# ML estimates for known or invented materials

* HgCdAlBe3CsTe7 (Pna2_1): ML-HSE06+D3 estimated band gap 2.2 eV
* HfO3 (P2_1/m): ML-HSE estimated band gap 4.7 eV
* CoSO4·H2O (P21/c): ML-HSE estimated band gap 4.9 eV
* TlSbOsSe2 (Aem2): ML-HSE estimated band gap 0.6 eV
* PdP4F12 (I-43m): ML-HSE estimated band gap 5.8 eV
* Hf6LaGd7O24 (R3): ML-HSE estimated band gap 6.0 eV
* TlHC5O4S2 (C2/c): ML-HSE estimated band gap 2.4 eV
* Mg3LaSb3 (R-3): ML-HSE estimated band gap 1.2 eV
* eulytite (bismuth orthosilicate): an ML model of an optimally tuned hybrid with spin-orbit coupling estimated band gap 5.7 eV
* SnCuY3Se7 (P6_3): ML-GW (G₀W₀@r²SCAN) estimated band gap 2.0 eV
* NaLi5P2 (P4/mmm): ML-HSE estimated band gap 1.6 eV
* Zn2NBr (Pna21): ML-HSEsol estimated band gap 3.3 eV
* thulium nitride (TmN) (Fm-3m): ML-HSE (remark: 4f levels left out) estimated band gap 0.9 eV
* Mo6CrMgLuSe10 (P4/nmm): ML-HSE estimated band gap 0.1 eV
* Ir4Fe3VSr8O24 (P2/m): ML-HSE estimated band gap 0.1 eV
* Cu12NbS16P3 (I-4m2): ML-DD-r²SCANH with spin-orbit coupling estimated band gap 1.6 eV
* GaSe3 (Cmcm): ML-HSE estimated band gap 0.0 eV
* SnCuCa2Na2As3 (P3m1): ML-HSE estimated band gap 0.4 eV
* Co2Th8La2GeAs11 (C2/m): ML-HSE estimated band gap 0.0 eV
* K4Sb3AuC4 (Cmce): an ML model of an optimally tuned hybrid estimated band gap 1.9 eV
* Ti16CdCa7O40 (Fmm2): ML-DD-r²SCANH with spin-orbit coupling estimated band gap 5.4 eV
* C9H6Br2O (P-1): ML-HSE estimated band gap 3.8 eV
* Mn2TiBO6 (R3): ML-HSE estimated band gap 1.6 eV
* Ti8HgS16 (Aea2): ML-HSE estimated band gap 0.1 eV